Estimates, from a fitted model

# ML-estimated high-frequency dielectric constant; ML-estimated maximum zone-centre phonon frequency [cm⁻¹]
S3Te, 7.6 403
S0.8W0.2F6, 1.87 1150
Zn0.9Ni0.1O, 3.80 590
RbZn0.25Mg0.75F3, 2.05 497
Br12Cs10I12Pt3Ti2, 3.92 265
Mg0.98Fe0.02O, 2.97 440
AlLiSe4Zr, 6.8 386
Ga3Tl4AsS8, 6.2 427
Ca2Fe12Mg2O22, 5.3 714
I5InK2, 3.78 179
LiCrSSe, 8.1 368
CaIrMnO6, 6.8 692
K3NbO4, 2.72 792
Gd2Mn3O6, 4.36 588
KNbGeO5, 3.62 974
AlCe3MnS7 [P63], 5.9 439
DyZrAlSe5, 8.3 337
Ba5Mg4O21Sm8, 3.98 630
Ca0.48Cu0.52O, 6.6 591
Br2Cl6Cs2Cu2Pb, 3.42 324
Al0.06Ga0.94S, 6.3 408
AlSbSe2Te, 9.8 365
Ce2Gd2O7, 4.96 554
Y0.95Ho0.05F3, 2.38 518
NiS5Zr2 [Cmcm], 10.5 381
V0.92Sb0.92S0.05O3.95, 4.26 972
Ca2CuN2, 6.6 858
Mn0.05Al0.95F3, 1.84 704
Pb3S6Sc2Te3, 10.9 328
Br5Te4, 7.9 207
MnBi0.16Sb1.84Te4, 30.1 168
FeO4Sc2, 3.99 671